Estimates, from a fitted model

For each compound: ML-estimated thermal conductivity [W m⁻¹ K⁻¹]; ML-estimated formation enthalpy [eV/atom]; ML-estimated highest phonon frequency [cm⁻¹]; ML-estimated volume per atom [Å³]
EuSbS₂O, 1.61 -1.70 490 20.8
Bi2Te2.24Se0.76, 1.06 -0.19 140 32.6
Si₃P₄Pt, 10.3 -0.45 530 17.46
CuCo2S3.14Se0.86, 4.74 -0.48 400 15.57
Eu₃NbO₇, 1.49 -3.36 790 13.74
Mn6Ni16Sb7, 12.0 -0.27 230 13.87
Cs₃AlSb₂, 0.64 -0.58 320 44.2
BaGeS₃, 1.07 -1.37 450 26.7
Er₀.₉₂Tm₀.₀₈TaO₄, 2.56 -3.56 820 12.17
AgScSe2, 1.08 -1.24 250 22.1
ZnSnP₁.₈₂As₀.₁₈ (I-42d), 4.67 -0.30 360 22.8
CrSeO3F, 2.78 -1.77 860 12.77
MnNd₄O₇, 2.14 -3.47 590 14.29
BrO₂Au, 4.07 -0.15 700 18.03
O₄SnV, 6.9 -2.21 820 10.86
CeAg₁.₀₂₁₂Cu₀.₀₈₈₈P₂ (P4/nmm), 2.08 -0.87 330 20.2
Ag₂GeO₃, 1.15 -1.01 790 14.25
HfAs₂C₃O₆FN, 2.38 -1.47 1800 17.16
TlAu₂F₇, 0.94 -1.29 610 15.72
OZn₂, 8.3 -0.97 470 14.00
Ce₆Ca₂₃Sb, 1.25 -0.14 170 42.0
ScH3S3, 2.91 -0.88 2400 17.09
(NH₄)₂LiGaF₆, 1.91 -1.62 2500 8.15
Bi₅Er₃O₁₂, 1.49 -2.26 650 15.75
ordered K₀.₅Li₀.₅GaTe₂, 1.19 -0.77 310 30.2
KAs0.95Sb0.05O2, 1.49 -1.72 800 18.11
Rb₃Bi₂I₆Cl₃, 0.236 -1.15 220 40.8
Ni₃Sb₄Pt₃, 19.7 -0.38 240 16.94
AlNbCo, 9.2 -0.43 380 14.33
Ba₀.₆Sr₀.₄SnF₄ (P4/nmm), 0.96 -3.24 470 16.91
CeFe1.6Ru2.4Sb12, 1.84 -0.31 260 23.0
Li₄MnCr₂O₁₀, 2.37 -2.03 930 11.24